Surrogate-model predictions

formula & space group & system & theory & result \\
\hline
monoclinic hafnium oxide & - & complex of Ti at the Hf position and Fe at the Hf position & surrogate HSE06 & binding energy of the complex (positive means attraction) for $\mathrm{Fe_{Hf}}^{•}$ + $\mathrm{Ti_{Hf}}^{×}$ ⇌ ($\mathrm{Fe_{Hf}}$–$\mathrm{Ti_{Hf}}$)$^{•}$ 0.06 eV \\
4H-silicon carbide & - & complex of F at an interstitial site and As at the C position & ML-estimated HSE06 & binding energy of the complex (positive means attraction) for $\mathrm{As_{C}}^{•}$ + $\mathrm{F_{i}}$′ ⇌ ($\mathrm{As_{C}}$–$\mathrm{F_{i}}$)$^{×}$ 0.64 eV \\
sinoite (disilicon dinitride oxide) & - & complex of a vacant O site and Ti at the Si position & ML-estimated HSE06 & binding energy of the complex (positive means attraction) for Fermi level in the middle of the gap 0.85 eV \\
cubic gallium arsenide & - & complex of O at the As position and Al at the Ga position & ML-HSE06 & binding energy of the complex (positive means attraction) for $\mathrm{Al_{Ga}}^{×}$ + $\mathrm{O_{As}}$′ ⇌ ($\mathrm{Al_{Ga}}$–$\mathrm{O_{As}}$)′ 0.58 eV \\
cubic gallium antimonide & - & complex of Si at the Sb position and Cl at the Sb position & ML-predicted HSE06 & binding energy of the complex (positive means attraction) for $\mathrm{Cl_{Sb}}^{×}$ + $\mathrm{Si_{Sb}}$′ ⇌ ($\mathrm{Cl_{Sb}}$–$\mathrm{Si_{Sb}}$)′ 0.12 eV \\
α-quartz germanium dioxide & No. 152 & complex of Ti at the Ge position and N at the O position & ML-estimated HSE06 & binding energy of the complex (positive means attraction) for neutral defects -0.24 eV \\
quartz (silica) & No. 154 & complex of Y at the Si position and Ga at the Si position & surrogate HSE06 & binding energy of the complex (positive means attraction) for $\mathrm{Ga_{Si}}$′ + $\mathrm{Y_{Si}}$′ ⇌ ($\mathrm{Ga_{Si}}$–$\mathrm{Y_{Si}}$)′′ -1.15 eV \\
alpha-germanium & - & complex of a substitutional Hf impurity and a substitutional Ga impurity & estimated HSE06 & binding energy of the complex (positive means attraction) for neutral defects -0.02 eV \\
bixbyite indium oxide & - & complex of Li at an interstitial site and Mo at the In position & estimated HSE06 & binding energy of the complex (positive means attraction) for neutral defects -0.32 eV \\
wurtzite GaN & P63mc & C on Ga's site next to La on Ga's site & ML-predicted HSE06 & binding energy of the complex (positive means attraction) for Fermi level at the conduction band minimum 1.04 eV \\
monoclinic ZrO2 & P21/c & Ta on Zr's site next to Zn on Zr's site & ML-HSE06 & binding energy of the complex (positive means attraction) for $\mathrm{Ta_{Zr}}^{•}$ + $\mathrm{Zn_{Zr}}$′′ ⇌ ($\mathrm{Ta_{Zr}}$–$\mathrm{Zn_{Zr}}$)′ 0.58 eV \\
cassiterite (tin dioxide) & - & complex of Ta at the Sn position and Mg at the Sn position & ML-predicted HSE06 & binding energy of the complex (positive means attraction) for neutral defects 2.85 eV \\
wurtzite zinc oxide & No. 186 & complex of C at an interstitial site and Ga at the Zn position & ML-predicted HSE06 & binding energy of the complex (positive means attraction) for neutral defects 0.06 eV \\
diamond cubic silicon & No. 227 & complex of Na at an interstitial site and a monovacancy & surrogate HSE06 & binding energy of the complex (positive means attraction) for neutral defects 1.45 eV \\
HfZrO4 & Pc & Al on Hf's site next to Br on O's site, an ordered alloy & estimated HSE06 & binding energy of the complex (positive means attraction) for $\mathrm{Al_{Hf}}$′ + $\mathrm{Br_{O}}^{•}$ ⇌ ($\mathrm{Al_{Hf}}$–$\mathrm{Br_{O}}$)$^{×}$ 1.35 eV \\
wurtzite AlN & P63mc & As on N's site next to Ti on Al's site & ML-estimated HSE06 & binding energy of the complex (positive means attraction) for $\mathrm{As_{N}}^{×}$ + $\mathrm{Ti_{Al}}^{×}$ ⇌ ($\mathrm{As_{N}}$–$\mathrm{Ti_{Al}}$)$^{×}$ 0.49 eV \\
α-alumina & - & complex of Fe at an interstitial site and Ca at the Al position & ML-HSE06 & binding energy of the complex (positive means attraction) for $\mathrm{Ca_{Al}}$′ + $\mathrm{Fe_{i}}^{×}$ ⇌ ($\mathrm{Ca_{Al}}$–$\mathrm{Fe_{i}}$)′ 0.33 eV \\
c-boron nitride & - & complex of Ca at the B position and C at the N position & ML-HSE06 & binding energy of the complex (positive means attraction) for $\mathrm{C_{N}}$′ + $\mathrm{Ca_{B}}$′ ⇌ ($\mathrm{C_{N}}$–$\mathrm{Ca_{B}}$)′′ -1.73 eV \\
molybdenite (molybdenum disulfide) & No. 194 & complex of C at an interstitial site and Nb at the Mo position & estimated HSE06 & binding energy of the complex (positive means attraction) for neutral defects 1.59 eV \\
CuAu-I ordered In$_{0.5}$Ga$_{0.5}$As & - & complex of Mo at the In position and Mg at the In position, an ordered alloy & ML-estimated HSE06 & binding energy of the complex (positive means attraction) for neutral defects 0.81 eV \\
InGaZnO4 & P2/m & Ca on Zn's site next to interstitial Co, an ordered alloy & estimated HSE06 & binding energy of the complex (positive means attraction) for $\mathrm{Ca_{Zn}}^{×}$ + $\mathrm{Co_{i}}^{•••}$ ⇌ ($\mathrm{Ca_{Zn}}$–$\mathrm{Co_{i}}$)$^{•••}$ 0.12 eV \\
2H-WS2 & P63/mmc & Si on W's site next to Ti on W's site & surrogate HSE06 & binding energy of the complex (positive means attraction) for neutral defects 0.13 eV \\
zinc-blende ZnSe & - & complex of a vacant Zn site and F at the Se position & estimated HSE06 & binding energy of the complex (positive means attraction) for neutral defects 3.02 eV \\
cubic cadmium telluride & - & complex of Cr at an interstitial site and Ba at the Cd position & surrogate HSE06 & binding energy of the complex (positive means attraction) for $\mathrm{Ba_{Cd}}^{×}$ + $\mathrm{Cr_{i}}^{•}$ ⇌ ($\mathrm{Ba_{Cd}}$–$\mathrm{Cr_{i}}$)$^{•}$ 0.12 eV \\
CaF2 & Fm-3m & Te on F's site next to W on Ca's site & ML-HSE06 & binding energy of the complex (positive means attraction) for neutral defects 4.14 eV \\
alpha-tin monoxide & - & complex of Sr at the Sn position and Al at the Sn position & estimated HSE06 & binding energy of the complex (positive means attraction) for neutral defects 0.11 eV \\
zinc-blende ZnS & F-43m & vacancy of S next to interstitial Ni & ML-estimated HSE06 & binding energy of the complex (positive means attraction) for $\mathrm{Va_{S}}$′ + $\mathrm{Ni_{i}}^{×}$ ⇌ ($\mathrm{Va_{S}}$–$\mathrm{Ni_{i}}$)′ 1.21 eV \\
rutile (titanium dioxide) & - & complex of P at the O position and Nb at the Ti position & ML-estimated HSE06 & binding energy of the complex (positive means attraction) for $\mathrm{Nb_{Ti}}^{•}$ + $\mathrm{P_{O}}$′ ⇌ ($\mathrm{Nb_{Ti}}$–$\mathrm{P_{O}}$)$^{×}$ 0.15 eV \\
zinc-blende GaP & F-43m & F on P's site next to Si on Ga's site & surrogate HSE06 & binding energy of the complex (positive means attraction) for neutral defects 1.2 eV \\
hexagonal La2O3 & P-3m1 & Nb on La's site next to S on O's site & ML-estimated HSE06 & binding energy of the complex (positive means attraction) for $\mathrm{Nb_{La}}$′ + $\mathrm{S_{O}}^{×}$ ⇌ ($\mathrm{Nb_{La}}$–$\mathrm{S_{O}}$)′ 1.01 eV \\
diamond (carbon) & - & complex of K at an interstitial site and a substitutional As impurity & ML-predicted HSE06 & binding energy of the complex (positive means attraction) for $\mathrm{As_{C}}^{×}$ + $\mathrm{K_{i}}^{•}$ + e⁻ ⇌ ($\mathrm{As_{C}}$–$\mathrm{K_{i}}$)$^{×}$ 1.38 eV \\
cubic Sc2O3 & Ia-3 & Mg on Sc's site next to a vacancy of O & ML-HSE06 & binding energy of the complex (positive means attraction) for $\mathrm{Mg_{Sc}}$′ + $\mathrm{Va_{O}}^{••}$ ⇌ ($\mathrm{Mg_{Sc}}$–$\mathrm{Va_{O}}$)$^{•}$ 0.94 eV \\